1. Na2Ca2BiAs (No. 99): ML-DFT-r2SCAN r2SCAN gap without SOC 1.2 eV
2. C8H20I4As2Pb (No. 14): ML-DFT-r2SCAN r2SCAN gap without SOC 2.4 eV
3. C2H6MnO6 (Pbca): ML-DFT-r2SCAN r2SCAN gap without SOC 3.4 eV
4. NbTeI3 (No. 15): ML-DFT-r2SCAN r2SCAN gap without SOC 0.9 eV
5. BaCu4O5 (No. 12): ML-DFT-r2SCAN r2SCAN gap without SOC 0.8 eV
6. Li3BaCuTe3 (No. 25): ML-DFT-r2SCAN r2SCAN gap without SOC 1.4 eV
7. C16H38I2N2O2 (No. 2): ML-DFT-r2SCAN r2SCAN gap without SOC 4.8 eV
8. HgSiF6 (Fm-3m): ML-DFT-r2SCAN r2SCAN gap without SOC 3.7 eV
9. KRb2NaW2S8 (P21/m): ML-DFT-r2SCAN r2SCAN gap without SOC 2.1 eV
10. K2SrCl4 (No. 55): ML-DFT-r2SCAN r2SCAN gap without SOC 5.8 eV
11. Ba2LaNbO6 (No. 148): ML-DFT-r2SCAN r2SCAN gap without SOC 3.7 eV
12. Ca4TeS3 (No. 123): ML-DFT-r2SCAN r2SCAN gap without SOC 1.8 eV